Estimated by a model fitted to DFT

monoclinic Ga2O3, Li(i)–N(i)
functional: ML-estimated DFT-HSE06
remark: shallow levels aren't counted
transition level above valence band (+2/+1): 1.99 eV

AlAs, Ga(As)–La(Al)
functional: ML-predicted DFT-HSE06
binding energy (positive if they attract) (Ga_As(0) + La_Al(0) → Ga_As–La_Al(0)): 0.42 eV

monoclinic ZrO2, Be(Zr)–Hf(Zr)
functional: ML-predicted DFT-HSE06
remark: shallow levels aren't counted
transition level above valence band (+2/+1): 0.27 eV

4H-SiC (P63mc), Be on Si's site next to Sb on C's site
functional: surrogate DFT-HSE06
binding energy (positive if they attract) (Be_Si(0) + Sb_C(+1) → Be_Si–Sb_C(+1)): 2.77 eV

ZnO, Li(Zn)–Si(O)
functional: estimated DFT-HSE06
binding energy (positive if they attract) (Li_Zn(-1) + Si_O(+2) → Li_Zn–Si_O(+1)): 1.88 eV

AlN, P(N)–Al(i)
functional: ML-DFT-HSE06
binding energy (positive if they attract) (P_N(0) + Al_i(+1) → P_N–Al_i(+1)): 0.66 eV

2H-WSe2 (P63/mmc), Ga(W)–Hf(W)
functional: ML-DFT-HSE06
remark: shallow levels aren't counted
transition level below conduction band (-2/-3): 0.38 eV

hafnon (HfSiO4), La(Hf)–V(O)
functional: ML-predicted DFT-HSE06
remark: shallow levels aren't counted
transition level above valence band (+2/+1): 0 eV